Machine-learning estimates, not calculations

| Compound | Method | Remark | Ideal work of separation [J/m2] |
|---|---|---|---|
| Ag(111) on SrVO3(110) (cubic perovskite structure) | ML-estimated r2SCAN+rVV10 | this method has passed no lab check, and failed one on pairs that react | 0.78 |